Estimates, from a fitted model

For each compound: ML-estimated heat conductivity [W/(cm K)]; ML-estimated mean atomic volume [Å³]
YNiP = 0.152, 16.86
Li₇I₃O₂ = 0.0143, 17.64
SrMgSbO3F = 0.0159, 15.27
Li₀.₁₄Ag₀.₈₆GaSe₂ (lithium silver gallium selenide) = 0.0073, 24.1
TiO5 = 0.0340, 13.17
Sn₀.₂₅₁₇Ge₀.₇₅₅₂S₂ = 0.0263, 25.2
Ce₃HfO₈ (cerium hafnium oxide) = 0.061, 13.10
BiRb₃Se₄ (bismuth rubidium selenide) = 0.0061, 35.8
Ca₆MnIr₃O₁₄ (calcium manganese iridium oxide) = 0.0308, 12.19
CuInS₁.₄Se₀.₆ = 0.0374, 22.0
Cu0.68Ag0.3InTe1.85Se0.15 = 0.0135, 30.2
Ga₄Sc₂EuTe₆Se₄ = 0.0103, 28.3
cubic LiBiTe₂ (lithium bismuth telluride) (space group Fm-3m) = 0.0071, 28.8
Ag₀.₉₆Li₀.₀₄CNO = 0.0108, 14.76
Ga5Te2As3S = 0.0288, 24.5
CeSb₃O₆ = 0.0187, 16.87
Bi₂Rb₃I₆Br₃ = 0.00234, 42.4
Sr₂Ge₃Cd₁₀Sn₃ = 0.0085, 24.6
Rb₂CrS₂ (rubidium chromium sulfide) = 0.0115, 29.0
InSnTe3 = 0.0056, 32.9
Nb₁.₉₈Ta₀.₀₂NiSe₅ (niobium tantalum nickel selenide) = 0.0246, 20.4
LiBiSe₂ (lithium bismuth selenide) = 0.0081, 24.1
GaP₂ (gallium phosphide) = 0.075, 18.94
Rb₃RhCl₆ (rubidium rhodium chloride) = 0.0071, 30.1